Ti4MnGaAl2 in Pmmm | ML-DFT-r2SCAN | E_coh 4.36 eV atom⁻¹
tetragonal Ag8AuBr7N2Pd2 in P-4m2 | ML-DFT-r2SCAN | E_coh 2.78 eV atom⁻¹
cubic Mg2Nb2O7 in Fd-3m | ML-r2SCAN+rVV10 | E_coh 6.25 eV atom⁻¹
orthorhombic CGeSc3 in Pnma | ML-DFT-r2SCAN | E_coh 5.60 eV atom⁻¹
tetragonal Al2Ge in I4/mmm | ML-DFT-r2SCAN | E_coh 3.48 eV atom⁻¹
Sc4In7Pd4Rh2Au in I41/a | ML-DFT-r2SCAN | E_coh 4.22 eV atom⁻¹
orthorhombic C6H8ZnN10O2 in Fdd2 | ML-r2SCAN+rVV10 | E_coh 4.62 eV atom⁻¹
rhombohedral Co3GdHf2Sc2Tl3 in R-3m | ML-DFT-r2SCAN | E_coh 4.40 eV atom⁻¹
tetragonal Ba8La in I4/mmm | ML-DFT-r2SCAN | E_coh 2.19 eV atom⁻¹
orthorhombic AsFe8Sc2 in Amm2 | ML-DFT-r2SCAN | E_coh 4.54 eV atom⁻¹
tetragonal HfO4Sn in I4_122 | ML-DFT-r2SCAN | E_coh 6.22 eV atom⁻¹
orthorhombic Nb2O10Sr5 in Cmc2_1 | ML-DFT-r2SCAN | E_coh 6.10 eV atom⁻¹
hexagonal CaCu2LaO5 in P-6 | ML-DFT-r2SCAN | E_coh 5.22 eV atom⁻¹
LiYCdWN4 in I-4 | ML-DFT-r2SCAN | E_coh 5.10 eV atom⁻¹
tetragonal RhSc2Zn16 in P4_2/mmc | ML-DFT-r2SCAN | E_coh 2.19 eV atom⁻¹
triclinic C20H16CdN6O10 in P-1 | ML-r2SCAN+rVV10 | E_coh 5.06 eV atom⁻¹
V16NS15 in Cm | ML-DFT-r2SCAN | E_coh 5.09 eV atom⁻¹
SrRh3Pb2 in P6/mmm | ML-DFT-r2SCAN | E_coh 4.21 eV atom⁻¹
cubic RuSb2Y in Pm-3 | ML-r2SCAN+rVV10 | E_coh 4.80 eV atom⁻¹
trigonal Hf12N18Ti5 in P-3m1 | ML-DFT-r2SCAN | E_coh 7.21 eV atom⁻¹
tetragonal Fe9HfTe13Ti in P4/nmm | ML-DFT-r2SCAN | E_coh 3.67 eV atom⁻¹
trigonal LiTe4Ti2 in P-3m1 | ML-r2SCAN+rVV10 | E_coh 3.95 eV atom⁻¹
Sr5MgNb36O96 in Pm | ML-DFT-r2SCAN | E_coh 6.69 eV atom⁻¹
orthorhombic BiHfTi6 in Amm2 | ML-DFT-r2SCAN | E_coh 4.62 eV atom⁻¹
tetragonal La3Mg2Ru in I4_1/amd | ML-DFT-r2SCAN | E_coh 3.77 eV atom⁻¹
Y2CuN2 in P63/mmc | ML-DFT-r2SCAN | E_coh 5.71 eV atom⁻¹
CsNb4O6 in P4/mmm | ML-DFT-r2SCAN | E_coh 6.43 eV atom⁻¹
Mn4Bi2O in I4/mmm | ML-r2SCAN+rVV10 | E_coh 3.59 eV atom⁻¹
cubic Co5Hf in F-43m | ML-DFT-r2SCAN | E_coh 5.14 eV atom⁻¹
hexagonal bismuth monoselenide in P6_3/m | ML-DFT-r2SCAN | E_coh 2.67 eV atom⁻¹
Nb8C in P4/mmm | ML-DFT-r2SCAN | E_coh 6.70 eV atom⁻¹
triclinic Fe2GaGe4Pt3 in P-1 | ML-DFT-r2SCAN | E_coh 4.71 eV atom⁻¹